The following values are all machine-learning estimates of the named functional's results, rather than calculations or measurements. Some random noise has been added.

The surrogate r2SCAN+rVV10 prediction for the relaxed work of separation (impurity left on the energetically preferred surface) of the Mg(0001)/Mo2C(111) (ζ-Fe2N structure) interface with 12.2 F atoms per square nanometre (remark: this method has passed no lab check, and failed one on pairs that react) is 1.8 J/m2.
Turning to Ru(0001)/HfO2(001) (tetragonal zirconia structure) with a sheet density of 6.5e14 F atoms per cm² between film and substrate (remark: not checked against measurements), the surrogate r2SCAN relaxed separation work amounts to 1.8 J/m².
Note that the surrogate r2SCAN film-substrate work of separation (including relaxation, with the impurity remaining on the surface where it is more stable) for NiAl(110) deposited over 8.4 atoms of Mn per square nanometre on β-YF3-type YF3(010) (remark: not checked against measurements) is 1.0 J/m2.
Note that the surrogate r2SCAN film-substrate work of separation (including relaxation, with the impurity remaining on the surface where it is more stable) for a film of Pd(111) on ZrO2(110) (polar orthorhombic hafnia structure) with Zr at 8.1 atoms per nm² at the interface (remark: not checked against measurements) is 1.49 J/m².
For a system consisting of the Ge-on-La substitution with a single Ta interstitial as its nearest neighbour in hexagonal La2O3, the surrogate HSE06 defect-pair binding energy (all species neutral, positive for attraction) is 3.87 eV.
Surrogate HSE06 | B at a site normally held by Ge next to Au substituting for Si in SiGe (F-43m) | defect binding energy (pair and separate parts all uncharged, positive means bound) | 0.1 eV
Result for an extra Ta atom between lattice sites attached to the vacancy-centred Te4V cluster in germanium, surrogate HSE06 level, capture energy (drop in energy on adding one neutral interstitial to the neutral cluster): 1.44 eV.
Evaluating the relaxed work of separation for the Ag(001)/corundum-type In2O3(0001) interface with Si at an areal density of 9.6 nm^-2 (remark: this method failed a lab check: a work of adhesion's change between two substrates) with surrogate r2SCAN+rVV10 gives 1.41 J/m².
[surrogate r2SCAN+rVV10] The relaxed work of separation (cost per unit area of detaching the film, with the impurity on the more favourable face) for the Au(001)/MoO2(010) (tugarinovite structure) boundary decorated with Si impurities at 4.3e14 cm⁻² (remark: this method has passed no lab check, and failed one on pairs that react) is 1.08 J/m².
Based on surrogate HSE06, the pairwise binding energy for the 1NN complex of the Na-on-B substitution with a single Ta interstitial in cubic BN (remark: all defects neutral) is estimated at about 7.4 eV.
The surrogate r2SCAN+rVV10 functional places the work of separation for an overlayer of CuAu(101) on Si-ended X1 oxyorthosilicate-type La2SiO5(010) with 8.1 atoms/nm² of Cr at the buried interface (remark: this method failed a lab check: a work of adhesion's change between two substrates) at 1.6 J/m2.
The predicted association energy (energy released on pairing, with all species neutral) for a single Pd interstitial and S on the O sublattice on neighbouring sites in Y2O3, using surrogate HSE06, is about 1.3 eV.
The surrogate HSE06 value of the binding energy (cost of moving the two defects far apart, all species neutral) for one Al atom adsorbed on the sheet in the first coordination shell of an extra C atom on the monolayer in monolayer MoSe2 is about 2.9 eV.
Modelling In substituting for Si paired with the Se_Ge substitutional defect at nearest-neighbour distance in SiGe, ordered as zinc blende (the real alloy is random) with surrogate HSE06, one finds that the complex binding energy (sum of the two neutral formation energies minus that of the neutral pair) is about 1.8 eV.
For the Pd interstitial and an interstitial Pt atom on neighbouring sites in SiC (P63mc), the defect binding energy (pair and separate parts all uncharged, positive means bound) at the surrogate HSE06 level of theory is about 3.41 eV.
What does surrogate r2SCAN give for the interface segregation energy of Te on the Si sublattice at the interface that SiGe(110) forms with HfIr3 (remark: an idealized interface)? -2.38 eV.
The value we adopt for the surrogate r2SCAN+rVV10 relaxed work of separation of a film of Co(0001) on Sr-ended SrHfO3(101) (orthorhombic perovskite structure) with Cr at 1/4 monolayer coverage at the interface (remark: this method failed a lab check: a work of adhesion's change between two substrates) is 2.31 J/m².
